Surrogate-model predictions

ML-HSE06 hybrid DFT gives a nearest-neighbor Be_i–Hf_Zr pair in monoclinic zirconium dioxide a binding energy (positive if they attract) (Hf_Zr(0) + Be_i(+2) → Hf_Zr–Be_i(+2)) of 0.04 eV.

estimated r2SCAN meta-GGA gives interstitial F diffusion in ordered zinc-blende In0.5Ga0.5As (q=+1) a migration barrier of 1.01 eV.